Estimated by a model fitted to DFT

estimated r2SCAN+rVV10 predicts that TiAl(101) on MoB(110) (remark: this method has passed no lab check, and failed one on pairs that react) has a work of separation W_sep of 3.72 J m⁻².

estimated r2SCAN+rVV10 gives C2/m CuAl(001) on P-62m SrP(10-10) (remark: this method failed a lab check: work of separation) a work of separation W_sep of 1.72 J m⁻².

estimated r2SCAN+rVV10 gives a film of cubic HfRu(100) on inverse perovskite Ti3AlN(110) a work of separation W_sep of 5.3 J m⁻².

estimated r2SCAN+rVV10 gives a film of face-centered cubic Pt(100) on orthorhombic NbB(010) a work of separation W_sep of 5.86 J m⁻².

estimated r2SCAN+rVV10 predicts that a film of tetragonal MoSi2(101) on hexagonal Cd(10-10) has a work of separation W_sep of 1.72 J m⁻².

estimated r2SCAN+rVV10 gives a film of β-DyH2(110) on cubic LaZn(100) a work of separation W_sep of 1.55 J m⁻².

estimated r2SCAN+rVV10 predicts that a film of trigonal Ti6O(10-10) on cubic Mo3Si(100) has a work of separation W_sep of 4.88 J m⁻².

estimated r2SCAN+rVV10 gives a film of tetragonal GeO2(100) on hexagonal InGaO3(0001) a work of separation W_sep of 0.35 J m⁻².